# Neural-network predictions for known or invented materials

[ML-r2SCAN meta-GGA] Gd8HfTi3O20 (No. 205): electron polaron binding = 333 meV
[ML-r2SCAN+U] SnMn2Mo3O12 (No. 13): largest atomic moment = 4.1 μB